# Properties predicted by machine learning (not calculations)

Formula; Symmetry; System; Theory; Remark; Result
LaSc2Fe4Si3Ge3Ir2; P4mm, tetragonal; -; ML-r2SCAN; -; bulk modulus 124 GPa
BaPd2Se4; P21/m; -; ML-r2SCAN+rVV10; -; modulus of elasticity in shear 18.8 GPa
Ca6Hf5Ga3Sn6Pd; P-1; -; ML-r2SCAN; -; modulus of elasticity in shear 38.3 GPa
Ca2PbSe3; Immm; -; ML-r2SCAN+rVV10; -; isotopically pure average lattice thermal conductivity at room temperature (r2SCAN, BTE) 3.8 W/(m·K)
Ba6Mg7H26; Immm; -; ML-r2SCAN; -; bulk modulus 40.9 GPa
W2B/β-Ga2O3(001) metal-semiconductor junction; -; -; ML-r2SCAN with HSE06 band edges; this method failed a lab check; E_c − E_F at the interface 0.35 eV
a-Zr0.8Si0.2O1.71N0.19/Si insulator-semiconductor interface; -; -; ML-r2SCAN with hybrid band edges; "a learned potential made the glass; this method failed a lab check"; conduction band offset (insulator relative to the semiconductor) 1.13 eV
Ni3Ir on a-SiO2; -; -; ML-r2SCAN; a learned potential made the glass; unrelaxed work of adhesion 0.81 J m⁻²
CoAl(110) bonded to Re-terminated rhenium diboride-structured ReB2(0001); -; -; ML-r2SCAN+rVV10; this method failed a lab check; ideal work of separation 4.78 J m⁻²
amorphous Si90Sb10 oxide; -; -; ML-r2SCAN; a learned potential made the glass; formation energy per atom -2.80 eV atom⁻¹
Mg5In6Ga; Immm; (001) surface; ML-r2SCAN; -; WF 3.93 eV
TaCo2; I41/amd; (118) surface; ML-r2SCAN; -; surface energy σ 2.85 J m⁻²